zinc difluoride (ZnF2) in Fm-3m, cubic, (1 1 0)-oriented surface, from the bulk band edges by ML-DFT-HSE06 => ionization energy 9.75 eV
Li10Ca3Si5Hg2Te20 in I-42m, tetragonal by ML-DFT-r2SCAN => isotopically pure average lattice thermal conductivity at 300 K (r2SCAN, BTE) 0.48 W m⁻¹ K⁻¹
YNi–diamond(110) interface by ML-r²SCAN with HSE06 band edges (remark: this method failed a lab check) => electron Schottky barrier 4.19 eV
Nb4AlC2 in P63/mmc, hexagonal, (10-10)-oriented surface by ML-DFT-r2SCAN => vacuum work function 4.13 eV
Nb6C5 on α-Ga2O3(0001) by ML-r²SCAN with HSE06 band edges (remark: this method failed a lab check) => electron Schottky barrier 0.42 eV
ZrN–CdTe(001) interface by ML-DFT-r2SCAN => interfacial energy 1.04 J m⁻²
Ba4CaF10 in P21/m, monoclinic by ML-DFT-r2SCAN (remark: without LO-TO splitting) => maximum zone-center phonon frequency (no LO-TO splitting) 363 cm-1
Cr-doped W at 800 K by ML-DFT-r2SCAN => Gibbs energy of GB segregation -0.59 eV
β-(Al0.625Ga0.375)2O3–β-(Al0.375Ga0.625)2O3 heterointerface (substrate: β-Al1.25In0.25Ga0.5O3(010)) by an ML model of a dielectric-dependent hybrid with spin–orbit coupling (remark: this method failed a lab check) => valence-band offset (β-Al1.25Ga0.75O3 minus β-Al0.75Ga1.25O3) -0.09 eV
Ba2SbSSe5 in Cmc21, (010) surface by ML-r²SCAN+rVV10 => surface energy per unit area 0.38 J m⁻²
amorphous SiO2–La2O3–SrO (57.5 mol% SiO2, 14.9 mol% La2O3, 27.6 mol% SrO) by ML-DFT-HSE06 (remark: a learned potential made the glass) => predicted band gap including tail states 5.58 eV
Cu3SiGeO7 in Cmc21, orthorhombic by ML-r²SCAN+U (remark: without LO-TO splitting) => maximum zone-center phonon frequency (no LO-TO splitting) 1033 cm-1
Hf3Cr2Ge3 in P63/mcm, hexagonal, (11-22)-oriented surface by ML-DFT-r2SCAN => surface energy per unit area 1.82 J m⁻²
Nd4C4I3O12F in P21/c by ML-DFT-r2SCAN => low-frequency dielectric constant 10.7
amorphous In12Ge10As78 (at.%) by ML-r²SCAN with HSE06's shift (remark: a learned potential made the glass; this method failed a lab check) => predicted Tauc band gap 0.80 eV
CaAg(010) (Cmcm) on top of Ba2PdF6(100) (Cmce) by ML-r²SCAN+rVV10 with HSE06 band edges (remark: this method failed a lab check) => electron Schottky barrier 0.97 eV